# Predictions of a model fitted to DFT for real and hypothetical materials

La5CaZn6 (space group Cmmm) / ML-r²SCAN / reflectance (633 nm) 60.7 %
non-crystalline 81.1TiO2·8.1Nb2O5·10.8PbO / ML-r2SCAN+rVV10 (remark: a learned potential made the glass) / mean coordination of the cations 5.78
Ba3WSe6O3 (space group I-4m2) / ML-r²SCAN / largest shear thickness coupling k2 1.3 %
Sr2Ni12IrPd (space group C2/c) / ML-r2SCAN+rVV10 / Debye temperature 371 K
Pt3Ga (space group C2/m) / ML-r²SCAN / reflectance (633 nm) 60.5 %
NiPtIn (space group F-43m) / ML-r²SCAN / magnetisation 0.020 T
C6H14Au4N4 (space group Pnnm) / ML-r2SCAN+rVV10 shifted to the HSE06 gap / refractive index at long wavelengths 2.13
FeB-type LaCu / ML-r²SCAN / resistivity times mean free path along best axis 24.6 ×10⁻¹⁶ Ω m²
SrY3Zn3Rh3 (space group Imma) / ML-r²SCAN / permittivity at 633 nm (ε1) -2.6
HfCoCu2HgIr (space group Pm) / ML-r²SCAN / reflectance (450 nm) 53.1 %
Zr2AuAsSi3 (space group Cmcm) / ML-r²SCAN / reflectance (450 nm) 51.6 %
RbTlO2 (space group R-3m), point defect H(i) / ML-DD-RSH-CAM (remark: further charges may be stable) / transition level below conduction band (+1/0) 0.23 eV